Estimates for ideal, clean interfaces

I4/mcm Mo5Ge3(101) on Pmc21 AlGaN2(100) [wurtzite (11-20)] by estimated r2SCAN+rVV10 (remark: this method failed a lab check: work of separation) => work per unit area to separate the interface into two free surfaces 2.52 J/m^2
Cmc21 MoP2(021) on Cmmm Ta5B6(010) by estimated r2SCAN+rVV10 => work per unit area to separate the interface into two free surfaces 3.93 J/m^2
hexagonal CdSe(10-10) with an orthorhombic GeSe(100) overlayer by estimated r2SCAN+rVV10 => work per unit area to separate the interface into two free surfaces 0.35 J/m^2
TiO₂(101) (I4₁/amd) with a tetragonal CoPt(100) overlayer by estimated r2SCAN+rVV10 (remark: this method failed a lab check: work of separation) => work per unit area to separate the interface into two free surfaces 1.51 J/m^2